Crystal  Theory  Equilibrium interfacial distance d_0 [Å]
Os(0001) on TaSi2(11−21) (C40 structure)  ML-r2SCAN+rVV10  1.9
Nb (110) on top of ζ-Fe2N-structured Mo2C (101)  ML-r2SCAN+rVV10  1.6
CuPd (110) on top of lithium niobate-structured LiTaO3 (11−20)  ML-r2SCAN+rVV10  1.8
Nb (110) on top of calcium hexaboride-structured YB6 (111)  ML-r2SCAN+rVV10  1.7
Ag (001) on top of C-terminated ζ-Fe2N-structured W2C (110)  ML-r2SCAN+rVV10  2.0
Cd (0001) on top of ZrO2-terminated cubic perovskite-structured BaZrO3 (001)  ML-r2SCAN+rVV10  2.8
Al (111) on top of orthorhombic perovskite-structured CaTiO3 (100)  ML-r2SCAN+rVV10  1.8
Ga (010) on top of MnP-structured PtSi (111)  ML-r2SCAN+rVV10  1.6